Estimates for ideal, clean interfaces

P6/mmm TaB2(10-12) on R-3m BaSiF6(11-20)
functional: surrogate r2SCAN+rVV10
remark: this method failed a lab check: work of separation
ideal work of separation (W_sep): 0.92 J m⁻²

marcasite-type OsSb2 (110) with a cubic GaAs (110) overlayer
functional: surrogate r2SCAN+rVV10
ideal work of separation (W_sep): 0.68 J m⁻²

C40 NbGe2 (10-10) with a cubic Sr3SnO (100) overlayer
functional: surrogate r2SCAN+rVV10
ideal work of separation (W_sep): 1.84 J m⁻²

rock-salt LiI (100) with a cubic LaSb (100) overlayer
functional: surrogate r2SCAN+rVV10
remark: this method failed a lab check: work of separation
ideal work of separation (W_sep): 0.31 J m⁻²

orthorhombic HfTe5 (010) with a cubic LaH2 (111) overlayer
functional: surrogate r2SCAN+rVV10
ideal work of separation (W_sep): 1.41 J m⁻²

orthorhombic BaI2 (001) with a rock-salt KF (100) overlayer
functional: surrogate r2SCAN+rVV10
ideal work of separation (W_sep): 0.3 J m⁻²

chalcopyrite MgGeAs2 (100) with an ilmenite-type CaSnO3 (01-12) overlayer
functional: surrogate r2SCAN+rVV10
ideal work of separation (W_sep): 1.39 J m⁻²

Pm-3m NdCd(100) on Fd-3m SrPd2(100)
functional: surrogate r2SCAN+rVV10
ideal work of separation (W_sep): 3.01 J m⁻²

tetragonal TlInSe2 (110) with a cubic Rb3AuO (110) overlayer
functional: surrogate r2SCAN+rVV10
ideal work of separation (W_sep): 0.64 J m⁻²

cubic YPd3 (100) with an orthorhombic V3B4 (110) overlayer
functional: surrogate r2SCAN+rVV10
ideal work of separation (W_sep): 3.53 J m⁻²

tetragonal AgGaSe2 (110) with a fcc Pt (100) overlayer
functional: surrogate r2SCAN+rVV10
remark: this method failed a lab check: work of separation
ideal work of separation (W_sep): 2.38 J m⁻²

cubic Rb2O (111) with a cubic RbF (100) overlayer
functional: surrogate r2SCAN+rVV10
ideal work of separation (W_sep): 0.29 J m⁻²

orthorhombic Rb2S5 (001) with a rock-salt CdO (100) overlayer
functional: surrogate r2SCAN+rVV10
ideal work of separation (W_sep): 0.44 J m⁻²

orthorhombic Ir2Si (100) with a hexagonal CuS (0001) overlayer
functional: surrogate r2SCAN+rVV10
ideal work of separation (W_sep): 2.51 J m⁻²

Pnma PtSi(100) on Fm-3m PaAs(100)
functional: surrogate r2SCAN+rVV10
ideal work of separation (W_sep): 2.25 J m⁻²

rhombohedral Bi2Te2Se (0001) with a zinc-blende AlSb (111)B overlayer
functional: surrogate r2SCAN+rVV10
ideal work of separation (W_sep): 0.33 J m⁻²